# A fitted model's guesses for real and hypothetical materials (not first-principles results)

Ga0.875In0.125Sb/Hg0.375Zn0.625Se0.625Te0.375 on In0.125Al0.875Sb(001) was studied in ML-HSE06 + spin-orbit coupling (remark: this method failed a lab check), where its conduction band lineup (Hg0.375Zn0.625Se0.625Te0.375 measured from In0.125Ga0.875Sb) equals -0.35 eV.

Within ML-r2SCAN, CuAuAl2Te4 [Pmn21] is found to have a r2SCAN-calculated ε_inf of 9.3.

a TiN(001)/Al2O3(01−12) (corundum type) stack was studied in ML-r2SCAN+rVV10 with HSE06 band edges, where its n-type barrier height equals 3.33 eV.

Cd4O3S [Pmn21] was studied in ML-r2SCAN+rVV10, where its average lattice thermal conductivity κL at 300 K without isotope scattering (Boltzmann transport equation, r2SCAN) equals 4.3 W/(m·K).